Rough figures, taken from calculations and perturbed at random

Calculations on a complex of substitutional C on the O sublattice and substitutional Sn on the Hf sublattice in monoclinic HfO2 in P21/c with approximate HSE06 yield a (+4/+2) level measured from the valence band maximum of 2.15 eV.